Estimates, from a fitted model

# ML-estimated band gap [eV]; ML-estimated static permittivity; ML-estimated room-temperature thermal conductivity [W/(m K)]
Al0.1Ga1.9O3 (aluminum gallium oxide) (space group No. 12) = 4.97 11.1 10
Bi2Ga2Ho6SnTe16 = 0.48 27.3 0.60
LiCo(PO3)4 = 4.19 6.0 2.7
Cs4HgHSe3.94S0.06O0.5 = 1.77 8.8 0.34
AsMnSe3 = 1.58 14.5 3.4
NdTiSbO6 = 3.40 20.5 4.0
K2HgSe2 (potassium mercury selenide) = 2.38 8.8 0.9
TePb2S = 0.34 253 1.3
SrBBrO2 = 5.90 7.8 1.7
Mo0.22W0.78S2 (molybdenum tungsten sulfide) = 2.08 11.4 80
AsK3S3 = 2.97 7.6 1.1
CuBiO2 (copper bismuth oxide) = 1.75 23.4 2.1
AgNb2Te12Tl3 = 0.40 29.7 0.64
Na0.4K0.6Ag2PS4 = 2.89 9.4 0.42
TbCrS3 = 1.17 19.9 2.0
Lu5H4SC3BrO2 = 2.58 13.1 2.2
SnBi4Te2.1S4.9 = 0.45 96 0.59
In0.53Ga0.37Al0.03B0.07As = 0.85 14.6 3.9
Br2Cl4Li2Pd (space group No. 139) = 1.48 7.8 1.4
AlMo4Se4Te3.9V0.1 = 0.35 13.9 2.4
InAs2H6NO6 = 4.24 7.3 1.3
Tl0.03Ag7.97SiO6 = 1.73 10.9 1.0
O21Pb4S6V2 = 3.06 19.3 1.3
Ba0.95Ca0.05Te2 (barium calcium telluride) = 1.18 11.6 0.9